Machine-learning estimates, not calculations

## PbTe(111) with a Ni(111) overlayer
estimated r2SCAN+rVV10 results
remark: this method failed a lab check: work of separation
work of separation: 1.73 J/m²

## Sr₃BiN(110) with a RbLaS₂(101̄4) overlayer
estimated r2SCAN+rVV10 results
work of separation: 0.69 J/m²

## Pb(001) deposited on Ti-terminated TiB₂(0001) (aluminium diboride type)
estimated r2SCAN+rVV10 results
remark: this method has passed no lab check, and failed one on pairs that react
work of separation: 2.75 J/m²

## Zr₃GeO₈(101) with a monoclinic HfZrO₄(102) [ferroelectric hafnia (210)] overlayer
estimated r2SCAN+rVV10 results
work of separation: 3.03 J/m²

## Pa-3 PdSb2(100) on Pm-3m RbCaF3(110)
estimated r2SCAN+rVV10 results
remark: this method failed a lab check: work of separation
work of separation: 0.34 J/m²

## LaNi₂(110) with a LaRh₂(110) overlayer
estimated r2SCAN+rVV10 results
work of separation: 3.78 J/m²

## cubic ZnS(100) with a HoHg(110) overlayer
estimated r2SCAN+rVV10 results
remark: this method failed a lab check: work of separation
work of separation: 2.02 J/m²

## SiGe(110) with a Ta₂C(011̄1) overlayer
estimated r2SCAN+rVV10 results
remark: this method failed a lab check: work of separation
work of separation: 2.8 J/m²

## ZnSnSb₂(110) with a Th(100) overlayer
estimated r2SCAN+rVV10 results
remark: this method failed a lab check: work of separation
work of separation: 1.87 J/m²

## CdTe(110) with a ScGe(010) overlayer
estimated r2SCAN+rVV10 results
remark: this method failed a lab check: work of separation
work of separation: 0.82 J/m²

## Fm-3m Co2FeSi(110) on P6222 NbGe2(10-10)
estimated r2SCAN+rVV10 results
work of separation: 3.65 J/m²

## AlInP₂(100) [zincblende (110)] with a MgSiN₂(010) overlayer
estimated r2SCAN+rVV10 results
work of separation: 1.12 J/m²